{"compound": "Gd3Y5O12", "space_group": "P-1", "method": "ML-r2SCAN", "average electron effective mass [m_e]": 0.67}
{"compound": "K6Na4Cu3Ag3At2H14", "space_group": "I41md", "method": "ML-r2SCAN", "average electron effective mass [m_e]": 0.53}
{"compound": "AgYLa2O7", "space_group": "C2", "method": "ML-r2SCAN", "average electron effective mass [m_e]": 2.8}
{"compound": "Gd2TeO6", "space_group": "P212121", "method": "ML-r2SCAN", "average electron effective mass [m_e]": 0.62}
{"compound": "LiEu4Mg2O4F9", "space_group": "C2/c", "method": "ML-r2SCAN", "average electron effective mass [m_e]": 31}
{"compound": "LiSc(NH2)4", "space_group": "P1", "method": "ML-r2SCAN+rVV10", "average electron effective mass [m_e]": 0.78}
{"compound": "NaBa3Y3Si6O20", "space_group": "Ama2", "method": "ML-r2SCAN", "average electron effective mass [m_e]": 0.51}
{"compound": "Cs2Bi4S7", "space_group": "P21/c", "method": "ML-r2SCAN+rVV10", "average electron effective mass [m_e]": 0.43}
{"compound": "CrIrBr6", "space_group": "C2", "method": "ML-r2SCAN+U+rVV10", "average electron effective mass [m_e]": 3.6}
{"compound": "CuMg30NiO32", "space_group": "P4/mmm", "method": "ML-r2SCAN+U", "average electron effective mass [m_e]": 14.8}
{"compound": "K2CdGeO4", "space_group": "I-42m", "method": "ML-r2SCAN+rVV10", "average electron effective mass [m_e]": 0.41}
{"compound": "C15H14BrN2O3V", "space_group": "Pc", "method": "ML-r2SCAN+rVV10", "average electron effective mass [m_e]": 11.7}
{"compound": "Ta3SeI7", "space_group": "P63mc", "method": "ML-r2SCAN+rVV10", "average electron effective mass [m_e]": 1.54}
{"compound": "Rb2NaGaBi2", "space_group": "Ibam", "method": "ML-r2SCAN+rVV10", "average electron effective mass [m_e]": 0.29}
{"compound": "Cd12Te4Se7O", "space_group": "Fdd2", "method": "ML-r2SCAN+rVV10", "average electron effective mass [m_e]": 0.098}
{"compound": "Mg8Be3Si6Te2P14", "space_group": "P1", "method": "ML-r2SCAN+rVV10", "average electron effective mass [m_e]": 0.53}
{"compound": "Sc2TiSb4Pt2Br6", "space_group": "Pnma", "method": "ML-r2SCAN+rVV10", "average electron effective mass [m_e]": 1.15}
{"compound": "MgN2Cl2", "space_group": "C2/m", "method": "ML-r2SCAN+rVV10", "average electron effective mass [m_e]": 1.89}
{"compound": "ZnSb4Te7", "space_group": "P-3m1", "method": "ML-r2SCAN+rVV10", "average electron effective mass [m_e]": 0.218}
{"compound": "Ag2CdSiTe4", "space_group": "P1", "system": "carriers: electrons", "method": "ML-HSE06 with spin-orbit coupling where it matters, over all directions", "average electron effective mass [m_e]": 0.147}
{"compound": "RuGeTaO6", "space_group": "P-31c", "method": "ML-r2SCAN", "average electron effective mass [m_e]": 3.9}
{"compound": "RbCa2EuF8", "space_group": "Imm2", "method": "ML-r2SCAN", "average electron effective mass [m_e]": 40}
{"compound": "Ba3CdNb2O9 (barium cadmium niobate)", "space_group": "P-3m1", "method": "ML-r2SCAN+U", "average electron effective mass [m_e]": 1.34}
{"compound": "Li2NaTlO3", "space_group": "P21/c", "method": "ML-r2SCAN", "average electron effective mass [m_e]": 0.41}